Surrogate-model predictions (not calculations)

Calculations on the (011̄8) facet of rhombohedral VPd₄Si₃ (R3̄m, #166) with ML-RPBE yield an OH adsorption energy (RPBE) of -0.62 eV. With an ML model of the study of adsorption in HSE06 (starting from r²SCAN's structures), we obtain for the (112) facet of orthorhombic ThCo₂B₄ (Immm, #71) an E_ads of CO (HSE06) of -1.99 eV. Calculations on the (111̄) facet of monoclinic Co₃PdFe₈ (C2/m, #12) with ML-RPBE yield an OH adsorption energy (RPBE) of -0.61 eV. With ML-RPBE, we obtain for the (010) facet of orthorhombic Hf₃Mo₄Se₇ (Pmn2₁, #31) a H adsorption energy (RPBE) of 0.16 eV.